Machine-learning estimates, not calculations

With ML-hybrid DFT (HSE06), we obtain for a vacancy of O next to interstitial N in monoclinic HfO2 (space group P21/c) (remark: shallow levels aren't counted) a (-1/-3) thermodynamic transition level below the conduction band edge of 0.46 eV.
With ML-predicted hybrid DFT (HSE06), we obtain for the S_Si-N_i complex in 4H-SiC (space group P6_3mc, no. 186) (remark: shallow levels aren't counted) a (+1/0) thermodynamic transition level above the valence band edge of 2.36 eV.